# Machine-learning estimates for materials that may not exist (not simulated directly)

Calculations on ScNi2 on top of In2AsP (001) with ML-r2SCAN with HSE06 band edges (remark: this method failed a lab check) yield an n-type SBH of -0.2 eV.

Calculations on NbB on top of InAlAs2 (110) with ML-r2SCAN with HSE06 band edges (remark: this method failed a lab check) yield an n-type SBH of 0.5 eV.

With ML-r2SCAN with HSE06 band edges, we obtain for Zr3Ga2 on top of GaN (10-10) (remark: this method failed a lab check) an n-type SBH of 0.8 eV.

With ML-r2SCAN with HSE06 band edges, we obtain for ScNiGa2 on top of Ge (111) (remark: this method failed a lab check) an n-type SBH of 0.4 eV.

Calculations on Mg2Er on top of InAlP2 (001) with ML-r2SCAN with HSE06 band edges (remark: this method failed a lab check; 4f levels left out) yield an n-type SBH of 0.8 eV.

With ML-r2SCAN with HSE06 band edges, we obtain for CoAl on top of diamond (110) (remark: this method failed a lab check) an n-type SBH of 4.2 eV.

With ML-r2SCAN with HSE06 band edges, we obtain for Ti3Cu4 on InAlP2(001) (remark: this method failed a lab check) an n-type SBH of 1.0 eV.

With ML-r2SCAN with HSE06 band edges, we obtain for AuZn on top of α-Ga2O3 (11-20) (remark: this method failed a lab check) an n-type SBH of 0.7 eV.

With ML-r2SCAN with HSE06 band edges, we obtain for NbGa3 on top of Ge (111) (remark: this method failed a lab check) an n-type SBH of 0.6 eV.

Calculations on Mg2La on SiGe(110) with ML-r2SCAN with HSE06 band edges (remark: this method failed a lab check) yield an n-type SBH of 0.6 eV.

With ML-r2SCAN with HSE06 band edges, we obtain for LaS on top of InGaAs2 (110) (remark: this method failed a lab check) an n-type SBH of -0.1 eV.

With ML-r2SCAN with HSE06 band edges, we obtain for ErSb on top of 3C-SiC (001) (remark: this method failed a lab check; 4f levels left out) an n-type SBH of 0.5 eV.